# Estimates from a network trained on simulations for known or invented materials

La<sub>3</sub>Y<sub>8</sub>Mg<sub>3</sub>Mn<sub>2</sub>Ni<sub>2</sub> in #79 by ML-r2SCAN, quasi-harmonic to first order → mean linear thermal expansion at 300 K by r2SCAN 12.0 10⁻⁶/K
ZnThO<sub>3</sub> in #63 by ML-r2SCAN+U → mean linear thermal expansion at 300 K 6.5 ppm/K
ZrCu4Zn8 in I4/mmm by ML-r2SCAN, quasi-harmonic to first order → mean linear thermal expansion at 300 K by r2SCAN 16.7 10⁻⁶/K
Co<sub>2</sub>Al<sub>3</sub>Si in #227 by ML-r²SCAN → mean linear thermal expansion at 300 K 9.6 ppm/K
Y<sub>4</sub>ThN<sub>5</sub> in #12 by ML-r2SCAN, quasi-harmonic to first order → mean linear thermal expansion at 300 K by r2SCAN 7.9 10⁻⁶/K
Ti<sub>5</sub>TaO<sub>12</sub> in #12 by ML-r2SCAN, quasi-harmonic to first order → mean linear thermal expansion at 300 K by r2SCAN 9.0 10⁻⁶/K
YTi<sub>7</sub>Se<sub>4</sub> in #164 by ML-r2SCAN+rVV10 → mean linear thermal expansion at 300 K 10.1 ppm/K
Cr<sub>3</sub>Al<sub>4</sub> in #71 by ML-r²SCAN → mean linear thermal expansion at 300 K 12.6 ppm/K
Cu4AgPb in F-43m by ML-r2SCAN, quasi-harmonic to first order → mean linear thermal expansion at 300 K by r2SCAN 20.9 10⁻⁶/K
Tl<sub>3</sub>Y<sub>2</sub>BiS<sub>6</sub> in #12 by ML-r²SCAN → mean linear thermal expansion at 300 K 14.9 ppm/K
Sc<sub>8</sub>MnGa<sub>2</sub> in #71 by ML-r²SCAN → mean linear thermal expansion at 300 K 11.5 ppm/K
CsRbAgBi in #11 by ML-r2SCAN+rVV10 → mean linear thermal expansion at 300 K 27.0 ppm/K